Surrogate-model predictions

Formula; Functional; Remark; Result
Ibam SiSe2(010) on C2/m Al2O3(100); estimated r2SCAN+rVV10; -; work of interfacial separation 0.28 J/m2
Re(0001) on TiSi(210) (FeB structure); estimated r2SCAN+rVV10; this method has passed no lab check, and failed one on pairs that react; work of separation (WoS) 4.23 J/m2
Fddd TiGe2(010) on Im-3m Cs(111); estimated r2SCAN+rVV10; -; work of interfacial separation 0.97 J/m2
hexagonal YGa2(10-11)/cubic SrHg(110) junction; estimated r2SCAN+rVV10; -; work of interfacial separation 1.62 J/m2
aluminum(001) on top of ditantalum silicide (112); estimated r2SCAN+rVV10; this method has passed no lab check, and failed one on pairs that react; work of separation (WoS) 3.2 J/m2
hexagonal cadmium sulfide (10-10)/orthorhombic K2PtS2(011) junction; estimated r2SCAN+rVV10; -; work of interfacial separation 0.46 J/m2
bcc tungsten(111)/fcc platinum(110) junction; estimated r2SCAN+rVV10; -; work of interfacial separation 6.27 J/m2
Pnma Ru4Si3(001) on Fm-3m Au(100); estimated r2SCAN+rVV10; -; work of interfacial separation 2.8 J/m2